# Learned estimates of DFT results for possibly hypothetical materials

formula; functional; valence offset (film less substrate) [eV]
cubic ZnS(110) on top of cubic BaSnO3(100); ML-r2SCAN+rVV10 with HSE06 band edges; 1.22
tetragonal Ca4As2O(001) on top of tetragonal CuInSe2(101); ML-r2SCAN+rVV10 with HSE06 band edges; 0.32
Pbam PbZrO3(100) on P21/m TiS3(001); ML-r2SCAN+rVV10 with HSE06 band edges; 0.15
cubic PbTe(100) on top of cubic SrSe(100); ML-r2SCAN+rVV10 with HSE06 band edges; 0.98
P-3m1 HfS2(0001) on R-3m RbLaO2(0001); ML-r2SCAN+rVV10 with HSE06 band edges; -0.86
I-42d ZnSiAs2(110) on P-4m2 InGaSb2(100) [zincblende (110)]; ML-r2SCAN+rVV10 with HSE06 band edges; -0.43
tetragonal Rb2CaH4(001) on top of α-SnWO4(010); ML-r2SCAN+rVV10 with HSE06 band edges; -0.37
Cmce P(010) on C2/c LuNbO4(110); ML-r2SCAN+rVV10 with HSE06 band edges; 1.91
tetragonal CaHCl(001) on top of cubic KCl(100); ML-r2SCAN+rVV10 with HSE06 band edges; 0.52
trigonal CaSb2O6(10-11) on top of hexagonal MoTe2(0001), lattice match 2; ML-r2SCAN+rVV10 with HSE06 band edges; -3.37
cubic BaTe(100) on top of tetragonal ZrO2(101); ML-r2SCAN+rVV10 with HSE06 band edges; 3.15
6H SiC(0001)B on top of cubic SrTiO3(100); ML-r2SCAN+rVV10 with HSE06 band edges; 1.66
orthorhombic ThS2(001) on top of TiO2(110) (P42/mnm); ML-r2SCAN+rVV10 with HSE06 band edges; 2.40
trigonal ZrSe2(0001) on top of cubic MgS(100), lattice match 2; ML-r2SCAN+rVV10 with HSE06 band edges; 0.08
Fm-3m LiI(100) on Pnma Sb2Se3(100); ML-r2SCAN+rVV10 with HSE06 band edges; -0.52
I-4 ZnGa2Te4(100) on P63mc BeO(11-20); ML-r2SCAN+rVV10 with HSE06 band edges; 2.47